According to ML-r²SCAN on a learned potential's paths, vacancy-mediated O self-diffusion in TiZrSr2O6 (Fm-3m, no. 225) (ion charge: -2, path: the easiest) has an E_mig of 0.57 eV.